# Estimates from a network trained on simulations for known or invented materials (not first-principles results)

crystal	symmetry	method	remark	result
a-Sn0.48Si0.26Hf0.26O2	-	ML-r2SCAN with HSE06's shift	a learned potential made the glass; this method failed a lab check	predicted optical band gap (Tauc) 3.6 eV
Nb2CoGe (niobium cobalt germanide)	P4/mmm, No. 123	ML-r²SCAN	-	E_form -0.2 eV atom⁻¹